Estimated by a model fitted to DFT

ML-estimated DFT-r2SCAN predicts that diffusion of the P_Ge-v_Ge complex in germanium (Ge) (+1 charge state) has a migration barrier of 1.31 eV.
ML-predicted DFT-HSE06 gives He diffusing interstitially in aluminium nitride (AlN) (+2 charge state) a migration barrier of 1.65 eV.